Machine-learning estimates, not calculations

[ML-HSE06] silicon, substitutional Mg on the Si site as a nearest neighbour of the F-on-Si substitution (remark: shallow levels aren't counted): ε(+1/0) − E_V = 0.75 eV
[ML-HSE06] monoclinic ZrO2, 1NN complex of B occupying one Zr site with Mo at a site normally held by Zr (remark: shallow levels aren't counted): transition level for +1/0 relative to the VBM = 3.09 eV
[ML-estimated HSE06] beta-Ga2O3, single K interstitial in the first coordination shell of a vacancy left by a missing Ga atom (remark: shallow levels aren't counted): transition level above valence band (+1/0) = 1.2 eV
[ML-HSE06] 4H-SiC in P63mc, Ti-on-Si substitution with Ti at a site normally held by Si as its nearest neighbour (remark: shallow levels aren't counted): transition level above valence band (0/-1) = 2.85 eV